Surrogate-model predictions for real and hypothetical materials.

| Crystal | Symmetry | System | Method | Remark | Result |
|---|---|---|---|---|---|
| FeTiTaO6 | P-1 | - | ML-DFT (r2SCAN) | - | phonon contribution to the Helmholtz free energy (T = 50 K) 70.7 meV atom⁻¹ |
| AgAl5GeTeS5 | No. 24 | - | ML-DFT (r2SCAN) | - | maximum thickness-shear electromechanical coupling coefficient k² 1.5 % |
| anti-Ruddlesden-Popper Ca4P2O (001)/rhombohedral NaLuS2 (10-14) interface | - | - | ML-r²SCAN+rVV10 | - | interface dipole Δ -0.41 eV |
| Al2CaP2 | No. 20 | P-site Se (SeP), in the growth that favours it most | ML-r²SCAN with HSE06 band edges | further charges may be stable | E_f(q = +1, EF = E_VBM) 0.36 eV |
| LaMg2Au2Zn2 | R-3m | - | ML-DFT (r2SCAN) | - | elastic constant C12 68 GPa |
| Sn2Sr4N6F3 | No. 123 | - | ML-DFT (r2SCAN) | - | interband imaginary permittivity ε″ at 5 eV 2.15 |
| W4H3CaC12O12 | No. 8 | - | ML-r²SCAN+rVV10 shifted to the HSE06 gap | - | zero-frequency electronic birefringence Δn(0) 0.29 |
| In3Sc5Sr | No. 193 | - | ML-DFT (r2SCAN) | - | ωp,max 2.44 eV |